| Compound | Symmetry | Method | Interband ε2 (1 eV) |
|---|---|---|---|
| Ca6La3Ni2PtSn3 | R-3m, #166 | ML-r2SCAN | 18.4 |
| Co2Ga5Ti4 | P2/m, #10 | ML-r2SCAN | 38.9 |
| Ca3CoMg2 | C2/m, #12 | ML-r2SCAN | 29.7 |
| Cu4P4Y3 | P-1, #2 | ML-r2SCAN | 14.3 |
| AlAs3Ni12 | P4/mmm, #123 | ML-r2SCAN | 49.3 |
| Ir2Mg3Mn | Fd-3m, #227 | ML-r2SCAN | 30.3 |
| In2Pt2Si | C2/c, #15 | ML-r2SCAN | 34.8 |
| Cu2P3Sc2 | C2/m, #12 | ML-r2SCAN | 18.6 |
| CoRuSnV | F-43m, #216 | ML-r2SCAN | 18.3 |
| RhSbSc4 | P2_1/m, #11 | ML-r2SCAN | 31.0 |
| CoNi3Pt2Si4 | P-4m2, #115 | ML-r2SCAN | 24.8 |
| Ag10Zn | Cmme, #67 | ML-r2SCAN | 6.2 |
| Nb6RhTa2 | P-1, #2 | ML-r2SCAN | 57 |
| TcFeAl | Imma | ML-r2SCAN | 39.4 |
| Au3SiSr2 | Pmm2, #25 | ML-r2SCAN | 19.5 |
| GeMnPdRh | R-3m, #166 | ML-r2SCAN | 19.2 |
| Ca8Mg21Mn7In22Cu16 | P4mm | ML-r2SCAN | 42.5 |
| InLu2 | P6_3/mmc, #194 | ML-r2SCAN | 23.6 |
| GeNiW | Cc, #9 | ML-r2SCAN | 36.2 |
| Al8Bi2Co2NiSr3 | Cm, #8 | ML-r2SCAN+rVV10 | 24.0 |
| Ba2Bi4Pd3Ru | P-4m2, #115 | ML-r2SCAN | 28.6 |
| V4GaGe2S | P2/m | ML-r2SCAN | 30.1 |
| Ni3Rh4Sb | I4/mmm, #139 | ML-r2SCAN | 55.1 |
| As3BaPd4 | P4/mmm, #123 | ML-r2SCAN | 27.0 |
| IrPSZr2 | P6_3/mmc, #194 | ML-r2SCAN | 26.7 |
| ordered Hf0.75Zr0.25Pt7 | R-3m, #166 | ML-r2SCAN | 51.6 |
| AlIn5Pd6 | Cmmm, #65 | ML-r2SCAN | 4.31 |
| ordered Mg0.5Cd0.5 | Pbcm, #57 | ML-r2SCAN | 71 |
| Ir2LaRhTi | I-4m2, #119 | ML-r2SCAN | 33.1 |
| AgAl9Ca2Mg | Pm, #6 | ML-r2SCAN | 48.3 |
| Ag4Zn3Ga4 | Pmmm | ML-r2SCAN | 54.2 |
| La2SrIn9 | P4/mmm | ML-r2SCAN | 46.6 |